Machine-learning estimates:

## amorphous Ta71Y22Zr7 oxide
ML-r2SCAN+rVV10 results
remark: a learned potential made the glass
average distance between bonded atoms: 2.07 Å

## glassy Ge0.93Zr0.07OxNy (N/(N+O) = 0.16)
ML-r2SCAN+rVV10 results
remark: a learned potential made the glass
average distance between bonded atoms: 1.83 Å

## glassy C0.59Si0.25H0.16 (2.324 g/cc)
ML-r2SCAN+rVV10 results
remark: a learned potential made the glass
average distance between bonded atoms: 1.76 Å

## amorphous C75Te19N6 at 2.968 g/cm³
ML-r2SCAN+rVV10 results
remark: a learned potential made the glass
average distance between bonded atoms: 1.75 Å

## glassy Na0.61Ti0.25La0.14O1.015
ML-r2SCAN+rVV10 results
remark: a learned potential made the glass
average distance between bonded atoms: 2.33 Å

## glassy Lu0.48Al0.4Ba0.12O1.44
ML-r2SCAN+rVV10 results
remark: a learned potential made the glass
average distance between bonded atoms: 2.18 Å

## glassy P0.37Si0.32Ge0.31OxNy (N/(N+O) = 0.2)
ML-r2SCAN+rVV10 results
remark: a learned potential made the glass
average distance between bonded atoms: 1.70 Å

## glassy Zr0.89Mg0.11OxNy (N/(N+O) = 0.28)
ML-r2SCAN+rVV10 results
remark: a learned potential made the glass
average distance between bonded atoms: 2.14 Å

## amorphous Al70Te15Ti15 oxide
ML-r2SCAN+rVV10 results
remark: a learned potential made the glass
average distance between bonded atoms: 1.85 Å

## glassy Hf0.77Lu0.23O1.885
ML-r2SCAN+rVV10 results
remark: a learned potential made the glass
average distance between bonded atoms: 2.14 Å

## glassy As24Sb76
ML-r2SCAN+rVV10 results
remark: a learned potential made the glass
average distance between bonded atoms: 2.79 Å

## glassy Y0.5Hf0.27Zr0.23O1.75
ML-r2SCAN+rVV10 results
remark: a learned potential made the glass
average distance between bonded atoms: 2.21 Å

## a-B25Co69Zr6
ML-DFT-r2SCAN results
remark: a learned potential made the glass
average distance between bonded atoms: 2.42 Å

## glassy Zr0.6Nb0.25Hf0.15O2.125
ML-r2SCAN+rVV10 results
remark: a learned potential made the glass
average distance between bonded atoms: 2.10 Å

## glassy Al0.78La0.22OxNy (N/(N+O) = 0.22)
ML-r2SCAN+rVV10 results
remark: a learned potential made the glass
average distance between bonded atoms: 2.05 Å

## glassy Zr0.81Si0.15Hf0.04O2
ML-r2SCAN+rVV10 results
remark: a learned potential made the glass
average distance between bonded atoms: 2.08 Å